ML estimates for known or invented materials (not first-principles results).

amorphous Si0.91Mg0.09O1.535N0.25; an ML model of a learned potential; mass density 2.40 g/cm3